formula	space group	theory	remark	predicted electronic band gap [eV]
RhSF	P3m1, trigonal	ML-DFT-HSE06	-	2.31
Ca2V2O7	P-6	ML-GW (G0W0 from HSE06)	-	6.05
BeGeB$_2$N$_4$	I$\bar{4}$, tetragonal	ML-DFT-HSE06	-	4.89
KNd$_2$NbO$_6$	C2/m, monoclinic	ML-DFT-HSE06	4f levels left out	5.21
Cd$_3$VCl$_8$	R$\bar{3}$m, rhombohedral	ML-DFT-HSE06	-	3.19
BeB$_2$O$_4$	I$\bar{4}$, tetragonal	ML-DFT-HSE06	-	9.60
AlC$_6$As	P6$_3$mc, hexagonal	ML-DFT-HSE06	-	3.12
BaRa$_3$Nd$_2$Nb$_2$O$_{12}$	P2$_1$, monoclinic	ML-DFT-HSE06	4f levels left out	4.51
BaCu$_2$SiS$_5$	Pnma, orthorhombic	ML-G0W0 with spin-orbit coupling	-	1.90
CsAgZn$_2$Al$_2$Te$_6$	C222$_1$, orthorhombic	ML-HSE06+D3	-	2.20
RbBa2As5O15	Pc	ML-DFT-HSE06	-	4.84
CoHgNbS$_3$	Cmcm, orthorhombic	ML-DFT-HSE06	-	0.04